Machine-learning estimates, not calculations

The Ti<sub>C</sub>–Sn<sub>C</sub> pair in diamond (C) was studied in ML-predicted HSE, where its binding energy (Fermi level in the middle of the gap, > 0 is attractive) equals -0.79 eV. The Sc<sub>Si</sub>–Bi<sub>Si</sub> pair in 4H-SiC was studied in ML-predicted HSE, where its binding energy (Fermi level at the valence band maximum, > 0 is attractive) equals 0.1 eV. The Mn<sub>i</sub>–Al<sub>Si</sub> pair in Si was studied in estimated HSE, where its binding energy (Al<sub>Si</sub>[-] + Mn<sub>i</sub>[+] → (Al<sub>Si</sub>–Mn<sub>i</sub>)[0], > 0 is attractive) equals 0.73 eV. Within surrogate HSE, the Sr<sub>Si</sub>–B<sub>Si</sub> pair in beta-Si<sub>3</sub>N<sub>4</sub> is found to have a binding energy (Fermi level at the conduction band minimum, > 0 is attractive) of -0.58 eV. Within ML-predicted HSE, the Te<sub>O</sub>–Ca<sub>In</sub> pair in bixbyite In<sub>2</sub>O<sub>3</sub> is found to have a binding energy (Ca<sub>In</sub>[-] + Te<sub>O</sub>[4+] → (Ca<sub>In</sub>–Te<sub>O</sub>)[3+], > 0 is attractive) of 2.43 eV. The Fe<sub>i</sub>–Be<sub>Al</sub> pair in AlN was studied in ML-HSE, where its binding energy (neutral pair from neutral constituents, > 0 is attractive) equals 3.71 eV. A Cu substitutional on B paired with a Be substitutional on B in c-BN was studied in surrogate HSE, where its binding energy (Be<sub>B</sub>[-] + Cu<sub>B</sub>[+] + h⁺ → (Be<sub>B</sub>–Cu<sub>B</sub>)[+], > 0 is attractive) equals 0.89 eV. Within ML-estimated HSE, the H<sub>i</sub>–In<sub>Zr</sub> pair in monoclinic ZrO<sub>2</sub> is found to have a binding energy (In<sub>Zr</sub>[-] + H<sub>i</sub>[-] → (In<sub>Zr</sub>–H<sub>i</sub>)[2-], > 0 is attractive) of -0.08 eV.